Predictions of a model fitted to DFT for possibly hypothetical materials (not calculations):

Formula; Symmetry; Method; Volume scaling exponent of the magnetic moment
BaPdCoO₆ (barium palladium cobalt oxide); P312; ML-r²SCAN; 0.75
Ni₃InSnS₂ (nickel indium tin sulfide); P2₁3; ML-r²SCAN; 4.62
Ti₂MnHfSb₂ (titanium manganese hafnium antimonide); R3m; ML-r²SCAN; 2.96
Ba-Mn-Ga-Sn compound Ba₂MnGaSn₅; Cmc2₁; ML-r²SCAN+rVV10; 0.35